Estimated by a model fitted to DFT

Task: estimate the ML-estimated HSE06 result for P on interstitial sites [+1] in BeO [P63mc] (wurtzite).
Answer: rate-limiting migration barrier 1.67 eV

Q: What does estimated HSE06 give for the As_Ge-N_i pair in diamond-cubic Ge?
A: The binding energy for E_F pinned at the valence band's top is -0.04 eV.

Q: What does ML-estimated HSE06 give for N occupying one C site and the K_i defect on neighbouring sites in 3C-SiC?
A: The binding energy with pair and constituents neutral is -0.16 eV.

Task: estimate the ML-estimated HSE06 result for interstitial H beside a Mn_Sn substitution in rutile SnO2 [P42/mnm] (remark: shallow levels aren't counted).
Answer: thermodynamic charge transition level (+2/+1) from the valence band 0.64 eV

Task: estimate the surrogate HSE06 result for Mg on In's site next to Si on O's site in bixbyite In2O3 [Ia-3] (remark: shallow levels aren't counted).
Answer: location of ε(+3/+1) above the valence band edge 2.32 eV

Task: estimate the estimated HSE06 result for the first-neighbour pair formed by a single Si atom replacing Mo and one C atom in place of a host S atom in bulk 2H-MoS2 (remark: shallow levels aren't counted).
Answer: transition level above valence band (-1/-2) 0.95 eV

Task: estimate the ML-predicted HSE06 result for substitutional Al on the Ge sublattice next to a Ca atom occupying a Ge site in quartz-type GeO2.
Answer: energy lowering upon pairing, Al_Ge(-1) + Ca_Ge(-1) → Al_Ge–Ca_Ge(-2) 0 eV

Task: estimate the surrogate r²SCAN result for vanadium migration by the interstitial mechanism in LaAlO3 [R-3c] (rhombohedral, charge +2).
Answer: migration barrier 2.33 eV

Task: estimate the surrogate HSE06 result for Be migration by the interstitial mechanism in YOF [R-3m] (rhombohedral, charge +2).
Answer: migration barrier 1.36 eV

Q: What does ML-estimated HSE06 give for an Ag atom occupying a Sn site paired with substitutional Al on the Sn sublattice in litharge-type SnO?
A: The binding energy for all-neutral constituents is 0.51 eV.

Q: What does surrogate HSE06 give for C on Te's site next to P on Te's site in zinc-blende CdTe (remark: shallow levels aren't counted)?
A: The depth of the -1/-3 level below the CBM is 0.68 eV.

Task: estimate the ML-HSE06 result for the Li_Ga substitutional defect and the Y_Ga substitutional defect on neighbouring sites in wurtzite GaN.
Answer: fixed-charge binding energy (q = 0) 0.35 eV

Task: estimate the ML-predicted HSE06 result for substitutional B on the Si site as a nearest neighbour of interstitial Be in α-quartz SiO2 [P3221].
Answer: pair binding energy at total charge -1 0.41 eV

Q: What does surrogate HSE give for tantalum replacing gallium neighboring vanadium in an interstitial position in beta-Ga2O3?
A: The binding energy (positive if they attract) (Ta_Ga(0) + vanadium_i(0) → Ta_Ga–vanadium_i(0)) is 0.6 eV.

Q: What does ML-r2SCAN give for F_Ta–V_Ta pair in TaN [P-6m2] (WC-type)?
A: The hopping barrier for long-range diffusion is 3.78 eV.

Q: What does estimated HSE06 give for Si on Ca's site next to a vacancy of Ca in fluorite CaF2 (remark: shallow levels aren't counted)?
A: The energy of the +1/0 transition below the conduction band bottom is 8.19 eV.